Within ML-HSE06, InHfRuO₆ (P4₂nm) is found to have a predicted band gap of 2.25 eV.
Within ML-HSE06, LiAg₃Te (P4/nmm) is found to have a predicted band gap of 0.00 eV.
Li₂CaO₂ (P6₃/mmc) was studied in ML-HSE06, where its predicted band gap equals 5.71 eV.
K₂Pd₃S₄ (Fddd) was studied in ML-HSE06, where its predicted band gap equals 2.08 eV.